Values estimated by a neural network for real and hypothetical materials (not first-principles results)

| formula | space group | method | static dielectric constant |
|---|---|---|---|
| triclinic La6GeSb3F11 | P-1, no. 2 | ML-r2SCAN and r2SCAN+rVV10 | 21.2 |
| triclinic Rb6SrCaFe4(PO4)6 | P1, no. 1 | ML-r2SCAN+U, with HSE06's ε∞ | 9.0 |
| triclinic Mn21O40 | P1, no. 1 | ML-r2SCAN+U and HSE06 | 13.2 |
| monoclinic NaNb3O8 | C2/c, no. 15 | ML-r²SCAN | 28.3 |
| orthorhombic CdZnSe2 | Pmn21, no. 31 | ML-r2SCAN and r2SCAN+rVV10 | 9.8 |
| tetragonal MgZn4Cd4Te12O | I-4m2, no. 119 | ML-r2SCAN and r2SCAN+rVV10 | 12.6 |
| PuBr3-type NdBr3 | - | ML-r2SCAN and r2SCAN+rVV10 | 8.2 |
| monoclinic ThO2 | P21/c, no. 14 | ML-PBE0 | 21.7 |
| CsNa2TlF6 | R3 | ML-r²SCAN | 6.9 |
| Ag3Mn(AsO4)2 | P-1 | ML-r2SCAN+U and HSE06 | 11.4 |
| triclinic Ge4TeS3 | P-1, no. 2 | ML-r2SCAN and HSE06 | 21.6 |
| orthorhombic MgZnHgAs2 | Cmcm, no. 63 | ML-r²SCAN | 42.1 |
| monoclinic LaCuFeSnO6 | Pm, no. 6 | ML-r2SCAN+U and HSE06 | 18.8 |
| tetragonal RuSiO4 | I-4, no. 82 | ML-r2SCANh | 5.32 |
| hexagonal GdInTe3 | P63cm, no. 185 | ML-GGA-PBEsol | 15.2 |
| orthorhombic Na2CdHgP5 | Pmc21, no. 26 | ML-r²SCAN | 13.9 |
| triclinic ScAlNiTe2O10 | P-1, no. 2 | ML-r2SCAN+U and HSE06 | 12.0 |
| Cu2MnSnSe4 | I-42m | ML-r²SCAN | 13.5 |
| triclinic Y2Sc2Bi2S9 | P1, no. 1 | ML-r2SCAN and r2SCAN+rVV10 | 24.5 |
| tetragonal Ba5Y8Mn4O21 | I4/m, no. 87 | ML-r2SCAN+U and HSE06 | 21.0 |
| ZnAl2SnO6 | Pc | ML-r2SCAN and r2SCAN+rVV10 | 12.5 |
| KFe(HPO4)F2 | C2221 | ML-r2SCAN+U and HSE06 | 8.9 |
| orthorhombic Hg2TeO3 | Pma2, no. 28 | ML-r2SCANh | 10.9 |
| β-NaAlO2 | - | ML-HSE | 5.74 |
| orthorhombic Y4Mo4O11 | Pbam, no. 55 | ML-r2SCAN, with PBEsol+U's ε∞ | 18.6 |
| orthorhombic Ag2SiS3 | Cmc21, no. 36 | ML-r2SCAN and r2SCAN+rVV10 | 8.9 |
| monoclinic Sr2Cu2S3 | C2/m, no. 12 | ML-r2SCANh | 10.7 |
| rhombohedral Rb10Al4HgBi2As6 | R3m, no. 160 | ML-r2SCAN and r2SCAN+rVV10 | 10.7 |
| rhombohedral Ca6Mg(CO3)7 | R-3, no. 148 | ML-r²SCAN | 8.7 |
| hexagonal Pr4NS3Cl3 | P63mc, no. 186 | ML-r²SCAN | 15.4 |
| rhombohedral CaLa2TiO6 | R3, no. 146 | ML-r²SCAN | 30.3 |
| Ba5Bi3F | I4/mcm | ML-r2SCAN and r2SCAN+rVV10 | 24.3 |